Approximate values from a learned model for possibly hypothetical materials.

With ML-r2SCAN meta-GGA, we obtain for manganese(I) fluoride (MnF) (P63/mmc) an ε2 at 0.75 eV excluding the intraband (Drude) term of 1.05.